Within ML-r2SCAN, Zr3Ru2Ni in P4/mmm is found to have a plasma frequency of 4.27 eV.